Machine-learning estimates, not calculations

Compound & Functional & Remark & Ideal work of separation [J m⁻²] \\
\hline
cubic scandium arsenide (100) deposited on cubic lead sulfide (100) & ML-r2SCAN+rVV10 & this method failed a lab check: work of separation & 0.53 \\
Zn(0001) on In2O3(01−12) (corundum structure) & ML-r2SCAN+rVV10 & this method failed a lab check: a work of adhesion's change between two substrates & 1.2 \\
orthorhombic lanthanum rhodate (110) deposited on rhombohedral lanthanum aluminate (0001) & ML-r2SCAN+rVV10 & - & 2.13 \\
Fm-3m AgBr(100) on Fd-3m Ge(110) & ML-r2SCAN+rVV10 & - & 0.89 \\
orthorhombic Cu3Sn(001) deposited on trigonal SrZn2As2(10-11) & ML-r2SCAN+rVV10 & this method failed a lab check: work of separation & 0.85 \\
R-3m SnSb2Te4(0001) on R-3 YI3(0001) & ML-r2SCAN+rVV10 & - & 0.22 \\
CaCu5-type ThIr5(10-10) deposited on trigonal magnesium bromide (0001) & ML-r2SCAN+rVV10 & this method failed a lab check: work of separation & 0.51 \\
face-centered cubic silver(100) deposited on tantalum nitride (10-11) (P-62m) & ML-r2SCAN+rVV10 & - & 2.01 \\